* La4Si2PO8Cl (Pnma, No. 62): ML-HSE06 estimated band gap 3.05 eV
* HgMg2SeTe2 (Cmc21, No. 36): ML-DD-RSH-CAM with spin-orbit coupling estimated band gap 2.36 eV